Estimated by a model fitted to DFT

Crystal  Symmetry  Case  Theory  Migration barrier [eV]
wurtzite BeO  P6₃mc, no. 186  Pᵢ diffusion, 1- charge state  ML-r2SCAN meta-GGA  1.63
Y2O3  Ia-3  Mn migration by the interstitial mechanism, bixbyite, charge 0  estimated HSE06 hybrid DFT  0.77
zinc blende AlAs  F4̄3m, no. 216  Al-vacancy-assisted migration of Al-site Ca, 4- charge state  ML-r2SCAN meta-GGA  2.13
SiC  F-43m  Zr migration by the vacancy mechanism, 3C, on C's site, paired with a vacancy of C, charge +2  ML-r2SCAN meta-GGA  6.51
θ-Al₂O₃  C2/m, no. 12  Wᵢ diffusion, 6+ charge state  ML-predicted r2SCAN meta-GGA  2.7
rhombohedral YOF  R3̄m, no. 166  Nᵢ diffusion, 1+ charge state  ML-HSE06 hybrid DFT  1.56
zinc blende ZnSe  F4̄3m, no. 216  Iᵢ diffusion, 1- charge state  ML-estimated r2SCAN meta-GGA  0.82
orthorhombic YF₃  Pnma, no. 62  Cuᵢ diffusion, 2+ charge state  ML-predicted r2SCAN meta-GGA  1.41
zinc blende ZnTe  F4̄3m, no. 216  Zn-vacancy-assisted migration of Zn-site Sc, 1- charge state  estimated r2SCAN meta-GGA  1.35
SnO2  P42/mnm  Nb migration by the interstitial mechanism, rutile, charge +2  ML-estimated r2SCAN meta-GGA  1.33
tetragonal ZrO₂  P4₂/nmc, no. 137  O-vacancy-assisted migration of O-site Ga, 1+ charge state  ML-predicted HSE06 hybrid DFT  2.65
diamond-cubic Si  Fd3̄m, no. 227  Si-vacancy-assisted migration of Si-site Ag, neutral charge state  surrogate r2SCAN meta-GGA  1.34
diamond-cubic Ge  Fd3̄m, no. 227  Hfᵢ diffusion, 1+ charge state  surrogate HSE06 hybrid DFT  1.89
rock salt MgO  Fm3̄m, no. 225  O-vacancy-assisted migration of O-site P, 1+ charge state  ML-r2SCAN meta-GGA  3.04
bcc Ta  Im3̄m, no. 229  Ta-vacancy-assisted migration of Ta-site P  estimated r2SCAN meta-GGA  1.08
CdTe  F-43m  W migration by the interstitial mechanism, zinc-blende, charge +1  ML-HSE06 hybrid DFT  0.95
GeO2  P3121  Ga migration by the interstitial mechanism, α-quartz, charge -1  ML-HSE06 hybrid DFT  0.98
GaP  F-43m  N migration by the interstitial mechanism, zinc-blende, charge +1  surrogate r2SCAN meta-GGA  1.38
fluorite-type CaF₂  Fm3̄m, no. 225  Auᵢ diffusion, 1+ charge state  estimated r2SCAN meta-GGA  1.34
wurtzite GaN  P6₃mc, no. 186  Pᵢ diffusion, 5+ charge state  surrogate HSE06 hybrid DFT  2.71
zinc blende BAs  F4̄3m, no. 216  Siᵢ diffusion, neutral charge state  surrogate r2SCAN meta-GGA  1.16
orthorhombic Si₂N₂O  Cmc2₁, no. 36  Coᵢ diffusion, 2+ charge state  ML-r2SCAN meta-GGA  0.46
AlN  P63mc  Ag migration by the interstitial mechanism, wurtzite, charge 0  ML-r2SCAN meta-GGA  0.57
β-Ga₂O₃  C2/m, no. 12  Nᵢ diffusion, neutral charge state  ML-estimated r2SCAN meta-GGA  1.25